Neural-network predictions (not first-principles results):

compound & functional & remark & result \\
\hline
Os(0001) on Li2SiO3(100) (lithium metasilicate structure) & ML-r2SCAN+rVV10 & this method failed a lab check & work of separation W_sep 0.57 J/m^2 \\
Al0.75Ga0.25Sb/InAs0.75Sb0.25 on ZnTe(001) & ML-HSE06+SOC & this method failed a lab check & CBO (InAs0.75Sb0.25 − Al0.75Ga0.25Sb) -1.31 eV \\